Formula; Space group; Functional; Specific surface energy [J/m2]
ScTi5 (213); P4/mmm; ML-r2SCAN meta-GGA; 1.81
Bi2C3O12PbPo (1-10); P-1; ML-r2SCAN meta-GGA; 0.35